| crystal | symmetry | system | theory | remark | result |
|---|---|---|---|---|---|
| Al₀.₇₅Ga₀.₂₅As₀.₆₈₇₅Sb₀.₃₁₂₅–InₓAl₁₋ₓSb (x = 0.375) heterointerface on InP(001) | - | - | ML-HSE06 + spin-orbit coupling | this method failed a lab check | electron barrier from Al₀.₇₅Ga₀.₂₅As₀.₆₈₇₅Sb₀.₃₁₂₅ into In₀.₃₇₅Al₀.₆₂₅Sb -0.01 eV |
| Ru(0001)/LiYF₄(101) (scheelite type) interface | - | - | ML-r²SCAN+rVV10 with HSE06 band edges | - | ΦBn 4.27 eV |
| two-layer SnSe | - | - | ML-r²SCAN+rVV10 | this method failed a lab check | energy per unit area required to separate the layers 0.494 J/m^2 |
| orthorhombic Ta₂Ti₅MnS₁₄ | Cmme, orthorhombic | V(Ta)⁰ center, Ta-rich limit | ML-DFT (r2SCAN) | - | E_f 4.31 eV |